Machine-learning estimates, not calculations

formula  functional  remark  W_sep [J/m2]
orthorhombic Ag₃Sn (001)/H-phase Ti₂AlN (101̄0)  ML-predicted r2SCAN+rVV10  -  1.97
P42/mnm MoO2(101) on Fm-3m Al(110)  ML-predicted r2SCAN+rVV10  -  2.33
Im-3m V(110) on P63/mmc Tc(10-10)  ML-predicted r2SCAN+rVV10  -  5.82
cubic YB₁₂ (100)/cubic ZrB₁₂ (100)  ML-predicted r2SCAN+rVV10  -  6.04
α-V₃S (110)/rhombohedral AgInO₂ (011̄2)  ML-predicted r2SCAN+rVV10  this method failed a lab check: work of separation  2.12
monoclinic InNbO₄ (010)/monoclinic TaON (100)  ML-predicted r2SCAN+rVV10  -  2.01
Fd-3m YRh2(110) on P63/mmc MoS2(0001)  ML-predicted r2SCAN+rVV10  this method failed a lab check: work of separation  1.69
Hf (0001) in contact with PtSi (111) (MnP type)  ML-predicted r2SCAN+rVV10  this method has passed no lab check, and failed one on pairs that react  4.09
α-W (100)/monoclinic Ni₃Sn₄ (201̄)  ML-predicted r2SCAN+rVV10  -  3.91
I4/mcm Nb5Ge3(101) on Pm-3m NdZn(110)  ML-predicted r2SCAN+rVV10  -  2.79
cubic NbN (100)/bct Pa (101)  ML-predicted r2SCAN+rVV10  -  3.61
A15 Nb₃Au (100)/tetragonal Cu₂WS₄ (001)  ML-predicted r2SCAN+rVV10  this method failed a lab check: work of separation  2.09
hexagonal Si₃N₄ (101̄0)/cubic ScAuSn (110)  ML-predicted r2SCAN+rVV10  -  2.16
I4/mcm Nb5Si3(110) on Cmcm Pd3S(110)  ML-predicted r2SCAN+rVV10  -  4.34
hexagonal Cd (0001)/orthorhombic Cu₂GeTe₃ (010)  ML-predicted r2SCAN+rVV10  -  0.55
tetragonal BaNb₇O₉ (001)/cubic MgRh₂O₄ (100)  ML-predicted r2SCAN+rVV10  this method failed a lab check: work of separation  2.68
cubic HoTl (111)/CdI2-type PdTe₂ (0001)  ML-predicted r2SCAN+rVV10  -  2.13
P-3m1 ZrTe2(0001) on Pm-3m CoAl(110)  ML-predicted r2SCAN+rVV10  -  1.01
hexagonal Tb (0001)/hexagonal Sm (0001)  ML-predicted r2SCAN+rVV10  -  2.56
P4/mmm FePt(101) on I4/mmm VNi3(101)  ML-predicted r2SCAN+rVV10  -  4.76
orthorhombic GdAlO₃ (110)/monoclinic La₂Si₂O₇ (001)  ML-predicted r2SCAN+rVV10  -  2.08
cubic AuZn (111)/orthorhombic Bi₂SiO₅ (100)  ML-predicted r2SCAN+rVV10  this method failed a lab check: work of separation  1.31
β-Co (110)/cubic CrN (100)  ML-predicted r2SCAN+rVV10  this method failed a lab check: work of separation  2.29
P63/mmc NiAs(10-10) on Pbcm CaNb2O4(010)  ML-predicted r2SCAN+rVV10  this method failed a lab check: work of separation  1.43
hexagonal Zr₅Al₃C (101̄0)/hexagonal Tb (101̄1)  ML-predicted r2SCAN+rVV10  -  2.49
L21 Co₂FeSi (100)/cubic TiN (100)  ML-predicted r2SCAN+rVV10  -  2.99
tetragonal AgGaS₂ (110)/rhombohedral SmSI (0001)  ML-predicted r2SCAN+rVV10  -  0.18
Cu3Au-type HfIr₃ (111)/tetragonal FePt (101)  ML-predicted r2SCAN+rVV10  -  4.87
hexagonal MoP (101̄0)/Fe2P-type Pd₂Si (101̄0)  ML-predicted r2SCAN+rVV10  -  2.66
tetragonal TiH₂ (101)/TiAl3-type NbGa₃ (001)  ML-predicted r2SCAN+rVV10  -  2.51
K (110) in contact with B-terminated YB₂ (0001) (aluminium diboride type)  ML-predicted r2SCAN+rVV10  this method has passed no lab check, and failed one on pairs that react  1.93
Fm-3m Cu(111) on P6/mmm FeSn(0001)  ML-predicted r2SCAN+rVV10  -  3.19